ML-HSE06 + SOC predicts that the junction between Zn0.875Mg0.125O and Ga0.6875Al0.3125N, (0001) orientation, at the in-plane lattice constant of AlN (remark: this method failed a lab check) has an electron barrier from the first layer into the second of 0.6 eV.